Surrogate-model predictions

When Lu interstitial migration in monoclinic HfO2 (triply positive) is calculated with ML-predicted r2SCAN meta-GGA, the migration barrier is 2.38 eV.
We ran ML-HSE06 hybrid DFT on Se on C's site next to W on Si's site in 4H-SiC [P63mc] (remark: shallow levels aren't counted) and found that its transition level above valence band (+3/+2) is 0.57 eV.
When Ca on Al's site next to interstitial Cr in alpha-Al2O3 [R-3c] is calculated with ML-estimated HSE06 hybrid DFT (remark: shallow levels aren't counted), the transition level above valence band (+3/+2) is 0.2 eV.
When diffusion of the Te_{O}-V_{O} complex in α-quartz SiO2 (doubly positive) is calculated with surrogate r2SCAN meta-GGA, the migration barrier is 4.09 eV.
We ran ML-estimated r2SCAN meta-GGA on diffusion of the Nb_{Ga}-V_{Ga} complex in wurtzite GaN (singly negative) and found that its migration barrier is 2.63 eV.
When a Cl–Ni defect pair (Cl_{O}–Ni_{i}) in m-ZrO2 is calculated with surrogate HSE06 hybrid DFT, the binding energy (positive if they attract) (Cl_O(+1) + Ni_i(0) → Cl_O–Ni_i(+1)) is 0.37 eV.
We ran ML-HSE06 hybrid DFT on a Ge–Nb defect pair (Ge_{In}–Nb_{In}) in cubic InP [F-43m, cubic] (remark: shallow levels aren't counted) and found that its transition level above valence band (+3/+2) is 0.48 eV.